Surrogate-model predictions

According to estimated r2SCAN+rVV10, Fm-3m Al(111) on Fm-3m CsH(100) (remark: this method failed a lab check: work of separation) has a work of separation of 0.45 J m⁻². According to estimated r2SCAN+rVV10, B13C2 (0001) with a Zr (0001) overlayer has a work of separation of 5.02 J m⁻². According to estimated r2SCAN+rVV10, MgCu2 (110) with a ScAl3 (110) overlayer has a work of separation of 3.23 J m⁻². At the estimated r2SCAN+rVV10 level, Rb2Se (110) with a hexagonal MoS2 (0001) overlayer shows a work of separation of 0.31 J m⁻². At the estimated r2SCAN+rVV10 level, YB2 (11-20) with a Ti5Se4 (100) overlayer shows a work of separation of 1.19 J m⁻². At the estimated r2SCAN+rVV10 level, KI (100) with an AgInSe2 (110) overlayer shows a work of separation of 0.23 J m⁻². At the estimated r2SCAN+rVV10 level, the B2O3 (01−11)/TiN (001) interface (remark: this method failed a lab check: a work of adhesion's change between two substrates) shows a work of separation of 0.83 J m⁻². According to estimated r2SCAN+rVV10, the LiAlO2 (100)/TiAl (101) interface (remark: this method failed a lab check: a work of adhesion's change between two substrates) has a work of separation of 0.81 J m⁻². According to estimated r2SCAN+rVV10, Im-3m Ta(100) on Fm-3m Cu(100) has a work of separation of 3.65 J m⁻². According to estimated r2SCAN+rVV10, Fe3C (010) with a CuAu (110) overlayer has a work of separation of 3.43 J m⁻². At the estimated r2SCAN+rVV10 level, MgCu2 (100) with a Ta (110) overlayer shows a work of separation of 3.38 J m⁻². At the estimated r2SCAN+rVV10 level, Fm-3m KH(100) on P4/nmm CaHCl(001) shows a work of separation of 0.24 J m⁻². According to estimated r2SCAN+rVV10, WSe2 (0001) with a Hf2Si (211) overlayer (remark: this method failed a lab check: work of separation) has a work of separation of 0.83 J m⁻². According to estimated r2SCAN+rVV10, Ta2GaC (0001) with a TaB2 (10-11) overlayer has a work of separation of 4.77 J m⁻². At the estimated r2SCAN+rVV10 level, Ga (111) with an Ag2F (10-10) overlayer shows a work of separation of 1.71 J m⁻². At the estimated r2SCAN+rVV10 level, RbAlF4 (001) with a BaF2 (111) overlayer shows a work of separation of 0.11 J m⁻².